LaInS3 (Pnma) by ML-r²SCAN => low-frequency dielectric constant 23.3
HfSn(BO3)2 (R-3) by ML-r²SCAN+U, with HSE06's ε∞ => low-frequency dielectric constant 30.1
huntite-type GdGa3(BO3)4 by ML-r²SCANh => low-frequency dielectric constant 12.3
GaWN3 (Pna21) by ML-r²SCAN, with HSE06's ε∞ => low-frequency dielectric constant 27.7